Rough figures, taken from calculations and perturbed at random.

We consider a complex of a Fe interstitial defect and a substitutional B impurity in diamond cubic silicon (Fd3̄m, cubic), for which the approximate HSE06 hybrid DFT binding energy E_b (Fermi energy at mid-gap, energy cost of separating the pair) is 0.4 eV.
In the approximate dielectric-dependent hybrid with spin–orbit coupling description of PbHfO3/BiScO3 on BaSnO3(001), the VBM of PbHfO₃ relative to BiScO₃ is about 0.5 eV.
Property: charge-state transition level (3-/2-) referenced to the VBM; system: a complex of Ti at the Hf position and In at the Hf position in monoclinic hafnium oxide (P2₁/c, monoclinic); approximate PBE0 value: about 5.9 eV.
For the charge-state transition level (0/+) under the CBM for a complex of a H interstitial defect and Mg at the B position in cubic boron nitride, the approximate HSE06 hybrid DFT value is 5.70 eV.
For Co Σ11(113) GB + N_i (site 1, 2× supercell), approximate r²SCAN (VASP) gives the segregation energy normalized by the number of defects as -0.61 eV.
The approximate HSE06 hybrid DFT value of the impurity segregation energy (interface minus bulk In₀.₅Al₀.₅As) for a substitutional Sc impurity (Al or In site) at the In₀.₅Al₀.₅As/InP(001) interface (1.43×10¹⁴ per cm²) is -0.2 eV.
For the CBM of Si₀.₅Ge₀.₅ relative to Ge for the Si₀.₅Ge₀.₅/Ge(001) interface (remark: the alloy is an ordered stand-in), the approximate HSE06 hybrid DFT value is -0.19 eV.
Within the approximate r²SCAN+rVV10 with HSE06 band edges approximation, the VBM of CaSe relative to ZnAl₂O₄ for a CaSe(100)/ZnAl₂O₄(100) stack takes the value 2.45 eV.
